According to ML-DD-RSH-CAM, an oxygen self-interstitial in Cu2 La1 O4 [Ima2, #46] (remark: further charges may be stable) has a charge-state transition level (+/0) referenced to the VBM of 1.09 eV.
At the ML-r2SCAN+U level, B1 Mg1 S4 Ti1 [Cmm2, #35] shows an average electron effective mass of 2.11 m_e.
According to ML-r2SCAN+rVV10, the ordered GeSe0.875S0.125(01-1) surface [P-1, #2] has an ionization potential of 5.15 eV.
At the ML-r2SCAN meta-GGA level, a neutral Pt vacancy in IrPd2Pt2 [I4/mmm] (Pt-rich) shows a defect formation enthalpy ΔH_f of 1.15 eV.
According to ML-HSE06 hybrid DFT, C9H6DyS3O7 [P-1, #2] (remark: 4f levels left out) has a predicted band gap of 3.11 eV.
At the ML-r2SCAN+rVV10 level, SiO2–Li2O–B2O3 glass (78.8 mol% SiO2, 13.3 mol% Li2O, 7.9 mol% B2O3) (remark: a learned potential made the glass) shows an E of 60 GPa.
According to ML-r2SCAN+rVV10, caesium hexabromoniobate(V) [P312, #149] has an incompressibility of 12.1 GPa.
At the ML-r2SCAN meta-GGA level, Cr5 Mo1 Si2 [P-4m2, #115] shows a predicted band gap of 0.00 eV.